ML estimates (not simulated directly).

ML-r2SCAN+rVV10 predicts that Ag3Sb5H6W2O22 [Pca21] has an effective mass of a hole (m*h) of 10.1 m_e.

ML-r2SCANh predicts that AgHgInSe3 (silver mercury indium selenide) [R32] has a static k value of 13.1.

ML-HSE06 predicts that Li2Cd3S4 (lithium cadmium sulfide) [P-42m] has an estimated bandgap of 2.69 eV.

ML-r²SCAN predicts that largely disordered LaNb on amorphous HfO2 (remark: a learned potential made the glass) has a work of separation W_sep without relaxation of 3.43 J m-2.

ML-r²SCAN predicts that the (001) surface plane of Sc7Ti3RuN7 (scandium titanium ruthenium nitride) [Amm2] has a vacuum work function of 2.60 eV.

ML-r²SCAN predicts that intermetallic Zr6MnSn2 [Cmcm] has an E_form of -0.37 eV per atom.

ML-r²SCAN predicts that Ir13Mg12Ge16 [Pm-3m] has an estimated bandgap of 0.00 eV.

ML-r2SCAN+rVV10 gives Rb16Sr7Ca8MgAs16 [P-1] (temperature: 300) a r2SCAN-BTE orientationally averaged lattice thermal conductivity at 300 K in the isotopically pure limit of 0.54 W/m-K.